Surrogate-model predictions

3C-SiC, nearest-neighbour pair of Lu substituting for C and C on the Si sublattice by ML-estimated HSE06 (remark: shallow levels aren't counted) -> +3/+2 level relative to the VBM 0.24 eV
monoclinic HfO2, Y on Hf's site next to interstitial O by ML-predicted HSE06 (remark: shallow levels aren't counted) -> E(+2/+1) − E_VBM 0.24 eV
2H-MoS2 (space group P63/mmc), 1NN complex of one Ba atom in place of a host Mo atom with substitutional Ba on the Mo site by ML-HSE06 (remark: shallow levels aren't counted) -> 0/-1 thermodynamic level (from VBM) 0.85 eV
α-Al2O3, K on Al's site next to a vacancy of Al by ML-HSE06 (remark: shallow levels aren't counted) -> transition level above valence band (0/-1) 1.53 eV
monoclinic ZrO2, V_Zr-F_i pair by ML-predicted HSE06 (remark: shallow levels aren't counted) -> energy of the -1/-3 transition above the valence band top 2.12 eV
monoclinic Ga$_2$O$_3$, defect pair of interstitial vanadium and a substitutional hafnium impurity at the gallium site by ML-HSE (remark: shallow levels aren't counted) -> transition level above valence band (+3/+2) 2.74 eV
Si-I, Na interstitial in the first coordination shell of the Cu interstitial by ML-predicted HSE06 (remark: shallow levels aren't counted) -> E(+1/0) − E_VBM 0.95 eV